amorphous Ge28Si31Se26Te15
functional: ML-HSE06 hybrid DFT
remark: a learned potential made the glass
estimated gap without tail states: 1.70 eV

Sb6H10C13Cl4O15 [P-1]
functional: ML-r²SCAN+rVV10
estimated band gap: 3.21 eV

MgBe6Zn2P6 [P21/c], P vacancy
functional: ML-r²SCAN with HSE06 band edges
remark: further charges may be stable
transition level above valence band (+1/0): 1.04 eV

P7Rh12Y2 [P-3]
functional: ML-r2SCAN meta-GGA
estimated band gap: 0.00 eV

La0.5Bi0.5ScO3/KNb0.75Sb0.25O3 on K0.5Ag0.5TaO3(001)
functional: an ML model of a dielectric-dependent hybrid + SOC
remark: this method failed a lab check
hole barrier from the first layer into the second: 1.10 eV

TiIr3/BAs (110) interface
functional: ML-r2SCAN meta-GGA
interface energy: 1.22 J/m²

AlMgSbTe [Pmn21], antisite tellurium on the magnesium sublattice, in the growth that favours it most
functional: ML-r²SCAN+rVV10 with HSE06 band edges
remark: further charges may be stable
formation energy with Fermi level in mid gap: 2.00 eV

monoclinic SrSiO3 (10-1)/tetragonal Ga2Te5 (100) stack
functional: ML-r²SCAN+rVV10 with HSE06 band edges
valence offset (film less substrate): -2.83 eV

Hf3Ru/a-ZrO2 interface
functional: ML-r2SCAN meta-GGA
remark: a learned potential made the glass
unrelaxed work of separation: 4.09 J/m²

barium tritelluride [P-421m], antimony substituting for tellurium
functional: ML-HSE06 hybrid DFT
remark: further charges may be stable
transition level above valence band (0/-1): 0.58 eV

1L Sb2Te3/IrO2 (110)
functional: ML-r²SCAN+rVV10 with HSE06 band edges
remark: this method failed a lab check
electron barrier: 0.07 eV

monolayer SnS2 on Mo(110)
functional: ML-r²SCAN+rVV10 with HSE06 band edges
remark: this method failed a lab check
electron barrier: 0.98 eV

GaS6Y3 [Cmc21], Ga–Y antisite pair, charge: 0
functional: ML-r2SCAN meta-GGA
energy to exchange two nearby atoms: 2.26 eV

TiOS [P213]
functional: ML-r2SCAN meta-GGA
mean electron mass: 2.12 m_e

1L SnSe/Pd (110)
functional: ML-r²SCAN+rVV10
unrelaxed work of separation: 3.11 J/m²

amorphous La47Al34Y19 oxide
functional: an ML model of a learned potential
density: 5.04 g/cm³

BiIrLaO6 [P-31c], at 300 K
functional: ML-r2SCAN meta-GGA
isotopically pure lattice thermal conductivity: 2.06 W/(m K)

lithium bisulfide [Pcca], H–Li antisite pair, charge: 0
functional: ML-r2SCAN meta-GGA
energy to exchange two nearby atoms: 1.30 eV

Fe3Sc5O12 [C2/m]
functional: ML-r²SCAN+U
hole mass: 6.6 m_e

K2Na2PbS5U [P2/m], lead vacancy hopping, ion charge: 2, path: the easiest
functional: ML-r²SCAN+rVV10 on a learned potential's paths
migration barrier: 1.60 eV

orthorhombic GeS (100)/trigonal SiO2 (10-11) stack, coincidence cell 4
functional: ML-r²SCAN+rVV10 with HSE06 band edges
valence offset (film less substrate): 3.79 eV

Ba3O2 [Cmcm]
functional: ML-r2SCAN meta-GGA
estimated band gap: 0.00 eV

Mg3Pd4Zn4 [I4/mmm]
functional: ML-r2SCAN meta-GGA
plasma frequency: 6.41 eV

AlBaInPd2 [P4/nmm]
functional: ML-r2SCAN meta-GGA
plasma frequency: 4.50 eV

GaGe3La2Lu2Ni3 [C2]
functional: ML-r2SCAN meta-GGA
bulk modulus: 91 GPa

ordered Mg0.2Zn0.8SiAs2 [C2]
functional: ML-r²SCANh
static permittivity: 11.4

crystalline TaAlC2 on amorphous Al2O3
functional: ML-r2SCAN meta-GGA
remark: a learned potential made the glass
unrelaxed work of separation: 1.67 J/m²

(0001)-oriented Ru3Sc2W surface [P63/mmc]
functional: ML-r2SCAN meta-GGA
work function: 2.93 eV

W6CSb2 [P-31m], (10-10) surface
functional: ML-r2SCAN meta-GGA
surface energy: 1.15 J/m2

P-3m1 MgBr2(0001) on I-4 Cu2ZnSnS4(100)
functional: ML-r²SCAN+rVV10
remark: this method failed a lab check
work of separation: 0.13 J/m²

Ge5Si11 [Cm], As on Ge's site
functional: ML-r²SCAN with HSE06 band edges
remark: further charges may be stable
transition level above valence band (+1/0): 1.02 eV

V2W2O11 [P21/c]
functional: ML-HSE06 hybrid DFT
estimated band gap: 2.61 eV